Approximate values from a learned model for possibly hypothetical materials.

(1 0 0)-oriented AgGa<sub>5</sub>Ir<sub>4</sub> surface (P4/m) by ML-r2SCAN => work function 4.45 eV